Calculated results with some random noise added

approximate DFT-HSE06 predicts that a complex of a boron monovacancy and a magnesium-on-boron substitution in hexagonal boron nitride (remark: Mg_B–v_B(-3) may not be converged; Mg_B–v_B(-4) may not be converged; Mg_B–v_B can rearrange into a lower defect) has a trap level E_t − E_v (3−/4−) of 5.25 eV.

approximate DFT-HSE06 gives a complex of a gallium-on-magnesium substitution and a boron-on-magnesium substitution in magnesium oxide (remark: B_Mg–Ga_Mg(-2) has rearranged away from the named sites) a binding energy ((B_Mg–Ga_Mg)′′ from B_Mg′ + Ga_Mg′, positive means attraction) of 1.38 eV.

approximate DFT-HSE06 predicts that C on Ge's site next to a vacancy of Ge in diamond-cubic Ge (Fd-3m) (remark: at or just beyond a band edge in HSE06) has a trap depth E_c − E_t (3−/4−) of 0.39 eV.

approximate DFT-HSE06 gives a complex of an oxygen interstitial and a tantalum-on-zirconium substitution in baddeleyite (zirconia) (remark: Ta_Zr–O_i(+1) is lower with its parts further apart) a trap level E_t − E_v (2+/+) of 1.1 eV.

approximate DFT-HSE06 gives a complex of an interstitial fluorine atom and a carbon-on-silicon substitution in zinc-blende SiGe (ordered arrangement of the alloy atoms) (remark: C_Si–F_i(+1) can rearrange into a lower defect; C_Si–F_i(-1) can rearrange into a lower defect) a trap level E_t − E_v (+/−) of 0.27 eV.

approximate DFT-HSE06 predicts that a complex of an yttrium-on-aluminum substitution and a beryllium-on-aluminum substitution in aluminum nitride has a binding energy (E_F at midgap, positive means attraction) of 0.37 eV.

approximate DFT-HSE06 predicts that a complex of a strontium-on-hafnium substitution and a nitrogen-on-oxygen substitution in HZO (No. 7) (ordered arrangement of the alloy atoms) has a binding energy ((N_O–Sr_Hf)^{×} from N_O^{••} + Sr_Hf′′, positive means attraction) of 1.34 eV.

approximate DFT-r2SCAN gives sulfur diffusing interstitially in aluminum arsenide (neutral) a 3D migration barrier of 0.4 eV.

approximate DFT-HSE06 predicts that a complex of a cadmium monovacancy and a phosphorus-on-tellurium substitution in cadmium telluride (remark: the host may rearrange around P_Te–v_Cd(0); P_Te–v_Cd can rearrange into a lower defect) has a binding energy (neutral pair from neutral constituents, positive means attraction) of 0.99 eV.

approximate DFT-HSE06 predicts that a complex of a silicon-on-hafnium substitution and a carbon-on-oxygen substitution in hafnium oxide (No. 29) (remark: some electrons of C_O–Si_Hf(-4) may be the host's own) has a trap depth E_c − E_t (2−/4−) of 0.41 eV.

approximate DFT-HSE06 gives a complex of an interstitial hydrogen atom and a titanium-on-silicon substitution in beta-silicon nitride a binding energy (E_F at midgap, positive means attraction) of 0.11 eV.

approximate DFT-r2SCAN predicts that hydrogen diffusing interstitially in bulk 2H-tungsten disulfide (No. 194) (+1 charge state) has an E_m in the (0 0 1) plane of 0.04 eV.